K<sub>0.5</sub>Ag<sub>0.5</sub>SbO<sub>3</sub>–K<sub>0.5</sub>Na<sub>0.5</sub>TaO<sub>3</sub> heterointerface on Sr<sub>0.5</sub>Pb<sub>0.5</sub>Zr<sub>0.25</sub>Sn<sub>0.75</sub>O<sub>3</sub>(001) / an ML model of a dielectric-dependent hybrid + spin-orbit coupling (remark: this method failed a lab check) / band offset VBM(K<sub>0.5</sub>Ag<sub>0.5</sub>SbO<sub>3</sub>) − VBM(K<sub>0.5</sub>Na<sub>0.5</sub>TaO<sub>3</sub>): 0.42 eV
C4H10BClN2O [P-1] / ML-r2SCAN+rVV10 / conduction-band effective mass: 4.5 mₑ
K<sub>2</sub>NaInP<sub>2</sub> [Ibam, #72] / ML-r2SCAN+rVV10 / hole effective mass: 1.43 mₑ
CaAl<sub>6</sub>(SO<sub>4</sub>)<sub>4</sub>(OH)<sub>12</sub> [R-3, #148] / ML-r2SCAN+rVV10 / estimated band gap: 6.76 eV
Rh<sub>2</sub>MgSiTeSe<sub>3</sub> [Cm, #8], Rh vacancy defect / ML-r2SCAN with HSE06 band edges (remark: further charges may be stable) / (0/1-) charge transition level above the VBM: 0.40 eV
amorphous As79Zn10Si7Ti4 oxide / ML-r2SCAN meta-GGA (remark: a learned potential made the glass) / static relative permittivity: 8.6
GaAs–Al<sub>0.5625</sub>Ga<sub>0.4375</sub>As<sub>0.625</sub>Sb<sub>0.375</sub> heterointerface on InP(110) / ML-HSE06 + spin-orbit coupling (remark: this method failed a lab check) / band offset VBM(GaAs) − VBM(Al<sub>0.5625</sub>Ga<sub>0.4375</sub>As<sub>0.625</sub>Sb<sub>0.375</sub>): 0.04 eV
Ca<sub>6</sub>Se<sub>5</sub>S [C2/m, #12] / ML-r2SCAN+rVV10 / bulk modulus B<sub>0</sub>: 56 GPa
SrZnOTe [P2<sub>1</sub>2<sub>1</sub>2<sub>1</sub>, #19] / ML-r2SCAN+rVV10, averaged at 300 K / mean hole effective mass m<sub>h</sub>*: 0.72 mₑ
Cr<sub>2</sub>Te<sub>4</sub>O<sub>11</sub> [P2<sub>1</sub>/c, #14] / ML-HSE06 hybrid DFT / estimated band gap: 3.91 eV
Cs₃MnH₅ [I4/mcm] / ML-r2SCAN+U+rVV10 and HSE06 / optical dielectric constant: 3.00
Nb<sub>5</sub>V<sub>5</sub>P<sub>2</sub> [P4/mmm, #123] / ML-r2SCAN meta-GGA / formation enthalpy: -0.44 eV per atom
amorphous Ga21S24Te55 / ML-r2SCAN+rVV10 (remark: a learned potential made the glass) / volumetric mass density: 4.91 g/cc
Sr3PbO4 [Fmm2], neutral O vacancy, O-rich / ML-r2SCAN meta-GGA / defect formation energy: 4.94 eV
Ni(111) on HfN(001) (rock salt structure) / ML-r2SCAN+rVV10 (remark: this method failed a lab check) / work of separation W<sub>sep</sub>: 3.69 J/m²
CsY<sub>3</sub>F<sub>10</sub>(114) surface [Immm, #71] / ML-r2SCAN meta-GGA / specific surface energy: 0.49 J/m²